These calculated values have been blurred a little, so none is exact

approximate HSE06 predicts that chlorine in place of one tellurium atom in sphalerite ZnTe (remark: the host may rearrange around Cl_Te(-1)) has a thermodynamic +1/-1 level above the valence band of 1.68 eV.
approximate HSE06 gives the Hf_Ga-In_Ga pair in β-Ga2O3 [C2/m] a neutral binding energy of -0.33 eV.
approximate r2SCAN gives the P interstitial carrying total charge +3 in rutile GeO2 a long-range migration barrier (in all three dimensions) of 3.06 eV.
approximate HSE06 gives a single Y atom replacing Hf directly beside Ta at a site normally held by Hf in Hf0.5Zr0.5O2 in hafnia's polar orthorhombic form, with Hf and Zr in alternate (001) planes an association energy for Ta_Hf(0) + Y_Hf(-1) → Ta_Hf–Y_Hf(-1) of 0.16 eV.
approximate r2SCAN gives the 0 state of mobile interstitial C in zinc-blende GaSb a migration barrier (in all three dimensions) of 0.28 eV.
approximate HSE06 gives Na_Be bound to a nearest-neighbour Be vacancy with charge -3 in wurtzite BeO (remark: The guest and the vacancy have formal charges of one sign, so they may repel, and be kept together only by the definition) a long-range migration barrier (within the (0 0 1) plane) of 2.11 eV.
approximate HSE06 predicts that As on the Si site next to a F interstitial in diamond cubic Si has a binding energy with pair and constituents neutral of 1.32 eV.
approximate HSE06 predicts that a nearest-neighbor pair of Y substituting for Al and C on the N site in 2H-AlN (remark: C_N–Y_Al(+4) may not be converged; C_N(+4) may not be converged) has a defect-pair binding energy for C_N(+4) + Y_Al(0) → C_N–Y_Al(+4) of 1.61 eV.
approximate HSE06 predicts that the F interstitial as a nearest neighbour of Li on the Zn sublattice in crystalline InGaZnO4, with Ga and Zn ordered in rows (remark: Li_Zn–F_i(0) can rearrange into a lower defect; Li_Zn–F_i can rearrange into a lower defect) has a (0/-1) level measured from the valence band maximum of 1.11 eV.
approximate HSE06 predicts that Ga at a site normally held by Zr in the first coordination shell of the N_O substitutional defect in baddeleyite (ZrO2) has an energy lowering upon pairing, Ga_Zr(-1) + N_O(+4) → Ga_Zr–N_O(+3) of 2.08 eV.
approximate HSE06 predicts that a complex of a Na atom occupying a Cd site and a vacancy on the Cd site in zinc-blende CdTe has a binding energy for Na_Cd(-1) + v_Cd(0) + h⁺ → Na_Cd–v_Cd(0) of 0.47 eV.
approximate r2SCAN gives Ta_Ti + V_Ti complex in rock-salt TiN a rate-limiting migration barrier (in all three dimensions) of 5.23 eV.
approximate HSE06 predicts that a complex of N replacing an O atom and Sn at a Hf site in monoclinic HfO2 [P21/c] has a transition level above valence band (+2/+1) of 1.75 eV.
approximate r2SCAN predicts that migration of interstitial boron in Ge [Fd-3m] (diamond-cubic, charge +1) has an energy barrier for diffusion (excluding formation) (in all three dimensions) of 0.31 eV.
approximate HSE06 gives a complex of N replacing an O atom and a vacancy on the O site in zincite (ZnO) a binding energy, neutral complex from neutral partners of 0.39 eV.
approximate HSE06 gives the Al_Si-V_N pair in orthorhombic Si2N2O (remark: Al_Si–v_N can rearrange into a lower defect; v_N(0) can rearrange into a lower defect; v_N can rearrange into a lower defect) a defect-pair binding energy for Al_Si(-1) + v_N(0) → Al_Si–v_N(-1) of 0.59 eV.
approximate HSE06 gives gallium at a tin site next to substitutional potassium on the tin sublattice in α-SnO [P4/nmm] a transition level above valence band (0/-2) of 0.26 eV.
approximate HSE06 gives C on the N sublattice next to one Al atom in place of a host Ga atom in wurtzite GaN [P63mc] a 0/-1 level relative to the VBM of 1.22 eV.
approximate HSE06 predicts that Hf on Al's site next to Si on Al's site in alpha-Al2O3 has a +2/0 level, VBM-referenced of 5.07 eV.
approximate HSE06 gives the Mg-on-Si substitution next to one Al atom in place of a host Si atom in 4H-SiC a ε(0/-1) − E_V of 0.94 eV.
approximate r2SCAN predicts that the +2 state of interstitial Mg atoms in BN [P63/mmc] (hexagonal) has a migration barrier (within the (0 0 1) plane) of 0.7 eV.
approximate HSE06 gives the F_O-N_O complex in zircon, ZrSiO4 a binding energy of the +1 complex of 0.12 eV.
approximate HSE06 predicts that a B_C substitution next to an O atom occupying a C site in cubic diamond (C) has a transition level above valence band (+1/0) of 1.59 eV.
approximate HSE06 gives Mg occupying one Si site with substitutional Mg on the Si site as its nearest neighbour in α-quartz SiO2 (remark: Mg_Si–Mg_Si can rearrange into a lower defect) a transition level above valence band (0/-1) of 3.03 eV.